Within ML-r2SCAN+rVV10, C13H12BrNO3S (space group P-1, no. 2) is found to have a hole mass of 9.7 m_e. Tm2O3 (space group C2/m, no. 12) was studied in ML-DFT (r2SCAN), where its hole mass equals 2.82 m_e. Within ML-r2SCAN+rVV10, HfMg3ZnCu2Te7 (space group P-42m, no. 111) is found to have a hole mass of 1.10 m_e. Cu3NbTe3Se (space group R3m, no. 160) was studied in ML-r2SCAN+rVV10, where its hole mass equals 0.50 m_e. NaTbCaF6 (space group P3, no. 143) was studied in ML-DFT (r2SCAN), where its hole mass equals 9.1 m_e. Li3InRh2O6 (space group C2/m, no. 12) was studied in ML-DFT (r2SCAN), where its hole mass equals 4.7 m_e. Within ML-r2SCAN+rVV10, C16H10BrSrO3 (space group P-1, no. 2) is found to have a hole mass of 8.2 m_e. Ti7CrO15 (space group P41) was studied in ML-r2SCAN+U, where its hole mass equals 18.5 m_e. Rb4LiPu3O12 (space group I4/m, no. 87) was studied in ML-r2SCAN+U, where its hole mass equals 7.6 m_e. BaAg(SO4)2 (space group C2/m, no. 12) was studied in ML-DFT (r2SCAN), where its hole mass equals 4.0 m_e. Within ML-r2SCAN+U, MgYO(BO3) (space group Pnma) is found to have a hole mass of 2.90 m_e. MgHf2O5 (space group P2_1, no. 4) was studied in ML-DFT (r2SCAN), where its hole mass equals 3.6 m_e.